Sr15TiO17 in Pmm2 by ML-r2SCAN+rVV10 and r2SCAN -> max. e31,f (clamped film) 0.14 C/m²
orthorhombic CdCu2S2Se2Si in Fmm2, No. 42 by ML-r2SCAN -> max. e31,f (clamped film) 0.29 C/m²
MgHg2S3 in Imm2 by ML-r2SCAN+rVV10 and r2SCAN -> max. e31,f (clamped film) 0.7 C/m²
orthorhombic Cd2MgO3 in Cmc21, No. 36 by ML-r2SCAN -> max. e31,f (clamped film) 2.0 C/m²
orthorhombic β-AlLiO2 by ML-r2SCAN -> max. e31,f (clamped film) 0.8 C/m²
orthorhombic BErS3 in Pna21, No. 33 by ML-r2SCAN -> max. e31,f (clamped film) 0.30 C/m²
orthorhombic Ba15O17Ti in Pmm2, No. 25 by ML-r2SCAN+rVV10 and r2SCAN -> max. e31,f (clamped film) 0.20 C/m²
monoclinic GeKLaSe4 in P21, No. 4 by ML-r2SCAN+rVV10 and r2SCAN -> max. e31,f (clamped film) 0.24 C/m²
cubic IrPSe in P213, No. 198 by ML-r2SCAN -> max. e31,f (clamped film) 0.13 C/m²
monoclinic BaCrO6Se in C2, No. 5 by ML-r2SCAN and HSE06 -> max. e31,f (clamped film) 1.1 C/m²
hexagonal Cs2H6Hf in P-62m, No. 189 by ML-r2SCAN -> max. e31,f (clamped film) 0.17 C/m²
orthorhombic Be5Mg2Se10Zn3 in Pmn21, No. 31 by ML-r2SCAN -> max. e31,f (clamped film) 0.09 C/m²
tetragonal CrNbO6Sn in P42nm, No. 102 by ML-r2SCAN+U and HSE06 -> max. e31,f (clamped film) 0.5 C/m²
monoclinic AgAlMgS3 in Cm, No. 8 by ML-r2SCAN+rVV10 and r2SCAN -> max. e31,f (clamped film) 0.4 C/m²
Be2Sn2SbP3 in C2 by ML-r2SCAN -> max. e31,f (clamped film) 0.09 C/m²
tetragonal Ga5Li3Rb2Se10 in P-4m2, No. 115 by ML-r2SCAN+rVV10 and r2SCAN -> max. e31,f (clamped film) 0.12 C/m²
Cu2HgSnS4 in Pmn21 by ML-r2SCAN -> max. e31,f (clamped film) 0.4 C/m²
cubic As4GeSe8 in F-43m, No. 216 by ML-r2SCAN+rVV10 and r2SCAN -> max. e31,f (clamped film) 0.4 C/m²
cubic Cu6Mg4O12S in I-43m, No. 217 by ML-r2SCAN -> max. e31,f (clamped film) 0.21 C/m²
hexagonal CsRbS4Y2 in P-6m2, No. 187 by ML-r2SCAN+rVV10 and r2SCAN -> max. e31,f (clamped film) 0.05 C/m²
Sn3GeO5 in P21 by ML-r2SCAN -> max. e31,f (clamped film) 0.6 C/m²
rhombohedral BaGa2O7P2 in R32, No. 155 by ML-r2SCAN -> max. e31,f (clamped film) 0.32 C/m²
orthorhombic O6WY2 in P212121, No. 19 by ML-r2SCAN -> max. e31,f (clamped film) 0.7 C/m²
triclinic F13Mo2Ni3O2 in P1, No. 1 by ML-r2SCAN+U+rVV10 and HSE06 -> max. e31,f (clamped film) 0.26 C/m²
hexagonal Ba3Fe2O9Te in P63mc, No. 186 by ML-r2SCAN+U and HSE06 -> max. e31,f (clamped film) 0.4 C/m²
tetragonal As4Ba4Cd3KP in P-4, No. 81 by ML-r2SCAN+rVV10 and r2SCAN -> max. e31,f (clamped film) 0.18 C/m²
orthorhombic BNdO3 in Pna21, No. 33 by ML-r2SCAN -> max. e31,f (clamped film) 0.6 C/m²
monoclinic Mo2O8Ta in Cm, No. 8 by ML-r2SCAN+U and HSE06 -> max. e31,f (clamped film) 0.7 C/m²
monoclinic BaOsS6Te in C2, No. 5 by ML-r2SCAN and HSE06 -> max. e31,f (clamped film) 0.6 C/m²
Ni2VO3(PO4) in Cm by ML-r2SCAN -> max. e31,f (clamped film) 1.0 C/m²
tetragonal Ca4O2STe in P-4m2, No. 115 by ML-r2SCAN+rVV10 and r2SCAN -> max. e31,f (clamped film) 0.6 C/m²
hexagonal SbSc in P-62m, No. 189 by ML-r2SCAN -> max. e31,f (clamped film) 0.31 C/m²